Estimates for ideal, clean interfaces

Ge2ON2(010) (Cmc21) grown on Be2C(111) (Fm-3m) | ML-predicted r2SCAN+rVV10 | W_sep 2.32 J/m^2
MoGe2(001) (Pnma) grown on Pd(111) (Fm-3m) | ML-predicted r2SCAN+rVV10 | W_sep 3.85 J/m^2
BaF2(110) (Fm-3m) grown on NaHF2(11-20) (R-3m) | ML-predicted r2SCAN+rVV10 | W_sep 0.58 J/m^2
BaCu2S2(101) (Pnma) grown on TlBiTe2(0001) (R-3m) | ML-predicted r2SCAN+rVV10 | W_sep 0.5 J/m^2
Fm-3m NiSi2(111) on Pm-3m YMg(110) | ML-predicted r2SCAN+rVV10 | W_sep 2.71 J/m^2
MgBe2N2(0001) (P-3m1) grown on InSe(0001) (R3m) | ML-predicted r2SCAN+rVV10 | W_sep 0.28 J/m^2
Tl(0001) on KTaO3(110) | ML-predicted r2SCAN+rVV10 (remark: this method failed a lab check: a work of adhesion's change between two substrates) | W_sep 0.56 J/m^2
PdTe2(0001) (P-3m1) grown on Ta2AlC(0001) (P63/mmc) | ML-predicted r2SCAN+rVV10 | W_sep 2.78 J/m^2
P21/m Ir4Si5(001) on Fm-3m LaH2(111) | ML-predicted r2SCAN+rVV10 | W_sep 2.49 J/m^2
Fm-3m TaC(100) on P-3m1 Ge2Sb2Te5(0001) | ML-predicted r2SCAN+rVV10 (remark: this method failed a lab check: work of separation) | W_sep 0.7 J/m^2
P42/nmc ZrO2(101) on C2/c Nb2O5(001) | ML-predicted r2SCAN+rVV10 | W_sep 1.77 J/m^2
Li(110) (Im-3m) grown on Sr3GeO(001) (Pnma) | ML-predicted r2SCAN+rVV10 (remark: this method failed a lab check: work of separation) | W_sep 0.68 J/m^2
Ca(110) (Fm-3m) grown on KNdTe2(10-14) (R-3m) | ML-predicted r2SCAN+rVV10 (remark: this method failed a lab check: work of separation) | W_sep 0.7 J/m^2
Bi2Te2Se(0001) (R-3m) grown on CdS(0001)B (P63mc) | ML-predicted r2SCAN+rVV10 | W_sep 0.39 J/m^2
MgAu(111) (Pm-3m) grown on V2GaC(0001) (P63/mmc) | ML-predicted r2SCAN+rVV10 | W_sep 3.27 J/m^2
Ni3B(001) (Pnma) grown on Mo2C(010) (Pbcn) | ML-predicted r2SCAN+rVV10 | W_sep 4.97 J/m^2
RuAl(110) (Pm-3m) grown on Sr(0001) (P63/mmc) | ML-predicted r2SCAN+rVV10 | W_sep 2.21 J/m^2
P21/c Ca3WO6(010) on Fm-3m Li2S(110) | ML-predicted r2SCAN+rVV10 | W_sep 1.25 J/m^2
CuI(111)A (F-43m) grown on Li2Se(111) (Fm-3m) | ML-predicted r2SCAN+rVV10 | W_sep 0.55 J/m^2
Na(100) (Im-3m) grown on Mn5Ge3(10-10) (P63/mcm) | ML-predicted r2SCAN+rVV10 | W_sep 1.14 J/m^2
MnGa(001) (P4/mmm) grown on MgSe(100) (Fm-3m) | ML-predicted r2SCAN+rVV10 (remark: this method failed a lab check: work of separation) | W_sep 1.38 J/m^2
MnPt(001) (P4/mmm) grown on TiW(111) (Fd-3m) [bcc (111)] | ML-predicted r2SCAN+rVV10 | W_sep 4.67 J/m^2
Ni(100) (Fm-3m) grown on BaAg5(11-21) (P6/mmm) | ML-predicted r2SCAN+rVV10 | W_sep 2.55 J/m^2
Ta2C(0001) (P-3m1) grown on PdCu3(100) (Pm-3m) | ML-predicted r2SCAN+rVV10 | W_sep 4.8 J/m^2